{"formula": "NbCo2CdP3", "sg": "P4/nmm", "case": "(100) facet", "xc": "ML-BEEF-vdW, on RPBE's structures", "energy of adsorption Ead of sulfur at the BEEF-vdW level [eV]": -1.63}
{"formula": "Ge2SN2", "sg": "Cmc21", "xc": "ML-r2SCAN meta-GGA", "me* [mₑ]": 0.33}
{"formula": "Co2B (110) (I4/mcm) contact to WS2 (0001) (P63/mmc)", "xc": "ML-r2SCAN+rVV10 with HSE06 band edges", "remark": "this method failed a lab check", "electron barrier height [eV]": 0.62}
{"formula": "Ti2CCl2 contact to ML MoSSe (S side down)", "xc": "ML-r2SCAN+rVV10", "unrelaxed work of separation W_sep [J/m²]": 0.30}
{"formula": "ZnAl2Te4", "sg": "P-42m", "xc": "ML-r2SCAN+rVV10", "predicted VBM–CBM gap [eV]": 1.72}
{"formula": "MgGa2GeN4", "sg": "P2/m", "xc": "ML-HSE06 hybrid DFT", "predicted VBM–CBM gap [eV]": 2.54}
{"formula": "HgAl2Te3Se", "sg": "P1", "case": "neutral Te monovacancy, tellurium-rich environment", "xc": "ML-HSE06 hybrid DFT", "defect formation energy [eV]": 2.08}
{"formula": "Ge6H6FNO", "sg": "P21/c", "xc": "ML-r2SCAN+rVV10", "ΔHf [eV atom⁻¹]": -0.43}
{"formula": "junction between BiGaO3 and PbZrO3 on NdGaO3(001)", "xc": "an ML model of a dielectric-dependent hybrid + spin-orbit coupling", "remark": "this method failed a lab check", "valence band step from PbZrO3 to BiGaO3 [eV]": -0.06}
{"formula": "CuSiO3", "sg": "Amm2", "xc": "ML-r2SCAN+U and HSE06", "high-frequency dielectric constant": 2.79}
{"formula": "ZrB12–InAs (100) interface", "xc": "ML-r2SCAN meta-GGA", "interfacial energy [J/m²]": 1.55}
{"formula": "SrSnO3", "sg": "Pnma", "case": "H interstitial", "xc": "ML-HSE06 hybrid DFT", "remark": "further charges may be stable", "ε(+1/0) − Ev [eV]": 3.56}
{"formula": "Immm V3B4(110) on Pmc21 InGaN2(100) [wurtzite (11-20)]", "xc": "ML-r2SCAN+rVV10", "remark": "this method failed a lab check", "ideal work of separation (W_sep) [J/m²]": 2.62}
{"formula": "CaGdCuS3", "sg": "Cmcm", "xc": "ML-r2SCAN+rVV10", "isotopically pure average lattice thermal conductivity at 300 K (r2SCAN, BTE) [W/(m·K)]": 2.25}
{"formula": "a-As15Te28Se25S32", "xc": "ML-r2SCAN with HSE06's shift", "remark": "a learned potential made the glass; this method failed a lab check", "predicted Tauc gap energy ET [eV]": 1.02}
{"formula": "AlAs/AlAs0.1875Sb0.8125 on GaSb(001)", "xc": "ML-HSE06 + spin-orbit coupling", "remark": "this method failed a lab check", "valence band step from AlAs0.1875Sb0.8125 to AlAs [eV]": -0.33}
{"formula": "Na4CeScInIrO8", "sg": "C2/c", "xc": "ML-r2SCAN meta-GGA", "remark": "without LO-TO splitting", "maximum zone-center phonon frequency (no LO-TO splitting) [cm⁻¹]": 602}
{"formula": "CsZr10O4N8", "sg": "P21/m", "xc": "ML-r2SCAN meta-GGA", "ΔHf [eV atom⁻¹]": -2.28}
{"formula": "two-layer CdGa4N2H4Cl2", "xc": "ML-r2SCAN+rVV10", "remark": "this method failed a lab check", "work of adhesion (Wad) [J/m²]": 0.299}
{"formula": "AlGa3AsP3", "sg": "P21/m", "xc": "ML-r2SCAN+rVV10", "mean linear CTE at 300 K [ppm/°C]": 4.9}
{"formula": "CdWMoO7", "sg": "P21/c", "case": "temperature: 300", "xc": "ML-r2SCAN meta-GGA", "isotopically pure average lattice thermal conductivity at 300 K (r2SCAN, BTE) [W/(m·K)]": 1.28}
{"formula": "HgGa2Te4", "sg": "Cm", "xc": "ML-r2SCAN meta-GGA", "isotopically pure average lattice thermal conductivity at 300 K (r2SCAN, BTE) [W/(m·K)]": 1.33}
{"formula": "P4/mbm Hf3Ge2(100) on P21/m Zn3Mo2O9(10-2)", "xc": "ML-r2SCAN+rVV10", "remark": "this method failed a lab check", "ideal work of separation (W_sep) [J/m²]": 2.71}
{"formula": "Ca2LaN2", "sg": "P-3m1", "case": "(10-12) facet", "xc": "ML-r2SCAN+rVV10", "E_vac − EF [eV]": 2.53}